Surrogate-model predictions

ML-estimated r2SCAN+rVV10 predicts that the hcp Os (0001)/orthorhombic IrGe (011) interface has a work of separation W_sep of 3.78 J/m2.
ML-estimated r2SCAN+rVV10 gives the anti-ThCr2Si2-type Gd₂BiO₂ (103)/tetragonal Ti₄O₅ (100) interface a work of separation W_sep of 1.82 J/m2.
ML-estimated r2SCAN+rVV10 gives the Chevrel-phase Mo₃Te₄ (101̄1)/cubic LaZn (110) interface a work of separation W_sep of 1.71 J/m2.
ML-estimated r2SCAN+rVV10 predicts that the bcc Ta (110)/anti-Ruddlesden–Popper Ca₄Bi₂O (001) interface (remark: this method failed a lab check: work of separation) has a work of separation W_sep of 1.43 J/m2.
ML-estimated r2SCAN+rVV10 gives the cubic ThN (100)/InSe (0001) [P6̄m2] interface (remark: this method failed a lab check: work of separation) a work of separation W_sep of 1.29 J/m2.
ML-estimated r2SCAN+rVV10 predicts that I41md NbAs(001) on Pm-3m NdCd(100) has a work of separation W_sep of 3.08 J/m2.
ML-estimated r2SCAN+rVV10 gives the orthorhombic SrSn (010)/cubic TmMg (110) interface a work of separation W_sep of 1.18 J/m2.
ML-estimated r2SCAN+rVV10 gives the α-MoGe₂ (001)/monoclinic Ir₄Si₅ (001) interface a work of separation W_sep of 4.03 J/m2.